Formula  Space group  System  Theory  Remark  Result
HgxMg1−xSe (x = 0.625)/AlSb heterojunction on a (001) ZnTe substrate  -  -  ML-HSE06+SOC  this method failed a lab check  conduction-band offset (AlSb minus Hg0.625Mg0.375Se) 1.47 eV
ZnSi on amorphous Al2O3 with 2 O/nm² between them  -  -  ML-r²SCAN  a learned potential made the glass  unrelaxed W_sep 1.92 J/m2
Cu3Os/a-Al2O3  -  -  ML-r²SCAN  a learned potential made the glass; this method failed a lab check  WF_eff 4.12 eV
RbCu5V3O13 (rubidium copper vanadium oxide)  P-1  -  ML-HSE  -  electronic contribution to the dielectric constant 4.11
TiHfO4 (titanium hafnium oxide)  I4_1/amd  -  ML-r²SCAN  -  mean κ_lat at room temperature with no phonon–isotope scattering (r2SCAN phonon BTE) 5.8 W/(m K)
SrLa7Mg4Zn8  C2/m  -  ML-r²SCAN  -  estimated energy gap 0.00 eV
Au(100)/Pb2OClF(010) interface  -  -  ML-r2SCAN+rVV10 with HSE06 band edges  this method failed a lab check  barrier height Φ_Bn 0.96 eV
intermetallic FeAuZn  P4/nmm  (102) face  ML-r²SCAN  -  work function 4.61 eV
FeCoP2 (iron cobalt phosphide)  P2_1/m  -  ML-r²SCAN  -  bulk modulus K 205 GPa
K3Zn2F7 (potassium zinc fluoride)  I4/mmm  Ga_{Zn} center, under the most favorable growth conditions for the defect  ML-r2SCAN with HSE06 band edges  further charges may be stable  defect formation energy at mid-gap -0.45 eV
Ba4PdO6 (barium palladium oxide)  R-3c  -  ML-r2SCAN+rVV10  -  bulk modulus K 92 GPa
CrAs2S7  P21  (110) surface  ML-r²SCAN  -  valence band maximum below the vacuum level 5.97 eV
amorphous ZrO2-HfO2-La2O3 (molar ratio 61.9:35.1:3.1)  -  -  ML-r2SCAN+rVV10  a learned potential made the glass  mass density 6.90 g/cm³
α-cristobalite-structured SiO2(001) covered by Na(110)  -  -  ML-r2SCAN+rVV10  this method failed a lab check  interfacial cleavage energy 1.71 J/m2
Ti5Ge3 (titanium germanide)  I4/mcm  V_{Ti} migration, path: the easiest  ML-r2SCAN on a learned potential's paths  -  migration energy barrier 0.97 eV
CaPdSeO6  P312  -  ML-r²SCAN  -  m_e* 2.69 m₀